Estimates for ideal, clean interfaces

| compound | method | remark | work of separation [J m-2] |
|---|---|---|---|
| P-3m1 Co2AlSi2(0001) on Fd-3m MgCu2(100) | ML-estimated r²SCAN+rVV10 | - | 2.7 |
| CuAu(101)/tungsten carbide-type tantalum nitride (10−10) | ML-estimated r²SCAN+rVV10 | this method has passed no lab check, and failed one on pairs that react | 1.4 |
| Mo3Te4(10-11)/LiTl(110) | ML-estimated r²SCAN+rVV10 | - | 1.1 |
| potassium(110)/lithium phosphate (110) | ML-estimated r²SCAN+rVV10 | this method failed a lab check: a work of adhesion's change between two substrates | 0.4 |
| bismuth(01-12)/Zn3Mo2O9(001) | ML-estimated r²SCAN+rVV10 | this method failed a lab check: work of separation | 0.3 |
| TiRu(110)/FeAl3Si2(110) | ML-estimated r²SCAN+rVV10 | - | 3.8 |
| erbium(0001)/niobium gallium carbide (10-10) | ML-estimated r²SCAN+rVV10 | - | 2.7 |
| CoGa3(100)/molybdenum monocarbide (10-10) | ML-estimated r²SCAN+rVV10 | - | 3.1 |
| ScPt(111)/Zr5Ge3(0001) | ML-estimated r²SCAN+rVV10 | - | 3.7 |
| Fd-3m Bi2Ir2O7(100) on P4/mmm CuAu(001) | ML-estimated r²SCAN+rVV10 | - | 2 |
| HfRu(100)/dinickel boride (211) | ML-estimated r²SCAN+rVV10 | - | 5.1 |
| MnGa(001)/zirconium carbide (100) | ML-estimated r²SCAN+rVV10 | - | 2.7 |
| Co2MnGa(100)/sodium selenide (111) | ML-estimated r²SCAN+rVV10 | this method failed a lab check: work of separation | 0.7 |
| C2/c Pd5B2(201) on Cmcm CaAg(001) | ML-estimated r²SCAN+rVV10 | - | 2.7 |
| P-31c Ti6O(10-10) on P41212 SiO2(001) | ML-estimated r²SCAN+rVV10 | this method failed a lab check: work of separation | 3.6 |
| indium(101)/Ti-terminated pentatitanium trisilicide (10−11) | ML-estimated r²SCAN+rVV10 | this method has passed no lab check, and failed one on pairs that react | 2.4 |